Neural-network predictions for real and hypothetical materials (not simulated directly)

Bi$_2$Te$_2$S (0001) [R$\bar{3}$m] deposited on Ag$_2$GeO$_3$ (001) [P2$_1$2$_1$2$_1$] by ML-r2SCAN+rVV10 (remark: this method failed a lab check) => work of separation 0.65 J/m²